Within ML-r2SCAN+rVV10, Ir3NiSe8 (space group P4) is found to have a stiffness coefficient c13 of 70 GPa.